A fitted model's guesses for known or invented materials (not simulated directly):

GaNiTa2(210) (I4/mmm, tetragonal) was studied in ML-DFT-r2SCAN, where its work function equals 4.33 eV. Within an ML model of the study of adsorption in HSE06+D4 (starting from r2SCAN's structures), AsBa3P(10-4) (P21/c, monoclinic) is found to have an adsorption energy of S by HSE06+D4 of -2.05 eV. glassy YSiOxNy (Y:Si = 58:42, O:N = 62:38) was studied in ML-DFT-HSE06 (remark: a learned potential made the glass), where its estimated gap with tail states equals 4.08 eV. Within ML-DFT-r2SCAN, Fe4Nb5P4 (I4/m, tetragonal) is found to have a plasma frequency of 2.00 eV.